Estimated by a model fitted to DFT

β-gallium(III) oxide in C2/m, pair made of a Ga vacancy and Ga-site Li / ML-HSE06 (remark: shallow levels aren't counted) / E(3-/2-) - E_VBM: 2.31 eV
monoclinic HfO2 in P21/c, Ti on Hf's site next to interstitial Co / ML-estimated HSE06 (remark: shallow levels aren't counted) / E(+/2+) - E_VBM: 2.73 eV
ZrSiO4 in I41/amd, vacancy of O next to interstitial Cr / ML-HSE06 (remark: shallow levels aren't counted) / E(3+/4+) - E_VBM: 2.08 eV
corundum (aluminum oxide), pair made of Al-site Y and O-site As / surrogate HSE06 (remark: shallow levels aren't counted) / E(2+/3+) - E_VBM: 1.7 eV
4H-silicon carbide in P63mc, pair made of interstitial Mn and C-site F / ML-HSE06 (remark: shallow levels aren't counted) / E(2+/3+) - E_VBM: 0.31 eV
IGZO (InGaZnO4) in P2/m, pair made of Ga-site Fe and Ga-site B, an ordered alloy / surrogate HSE06 (remark: shallow levels aren't counted) / E(-/0) - E_VBM: 2.69 eV
HfSiO4 in I41/amd, Mg on Hf's site next to interstitial Be / ML-HSE06 (remark: shallow levels aren't counted) / E(0/+) - E_VBM: 0.09 eV
m-zirconium dioxide, pair made of interstitial Mn and O-site N / estimated HSE06 (remark: shallow levels aren't counted) / E(0/+) - E_VBM: 3.06 eV
α-calcium fluoride, pair made of a F vacancy and Ca-site W / estimated HSE06 (remark: shallow levels aren't counted) / E(2+/3+) - E_VBM: 4.72 eV
boron nitride (BN) in F-43m, pair made of B-site Sr and N-site Si / estimated HSE06 (remark: shallow levels aren't counted) / E(0/+) - E_VBM: 2.25 eV
hexagonal lanthana in P-3m1, pair made of La-site W and La-site Mo / ML-HSE06 (remark: shallow levels aren't counted) / E(4+/5+) - E_VBM: 1.98 eV
bixbyite indium(III) oxide in Ia-3, indium divacancy / ML-estimated HSE06 (remark: shallow levels aren't counted) / E(-/0) - E_VBM: 1.97 eV
quartz (silicon dioxide) in P3221, pair made of an O self-interstitial and Si-site Nb / surrogate HSE06 (remark: shallow levels aren't counted) / E(0/+) - E_VBM: 2.18 eV
wurtzite gallium(III) nitride, pair made of interstitial Mn and Ga on the N site / ML-estimated HSE06 (remark: shallow levels aren't counted) / E(+/2+) - E_VBM: 1.28 eV
rutile germania, pair made of Ge-site Sr and Ge-site Ca / ML-HSE06 (remark: shallow levels aren't counted) / E(3-/2-) - E_VBM: 2.15 eV
wurtzite beryllia in P63mc, pair made of interstitial K and Be-site Li / surrogate HSE06 (remark: shallow levels aren't counted) / E(2-/0) - E_VBM: 9.2 eV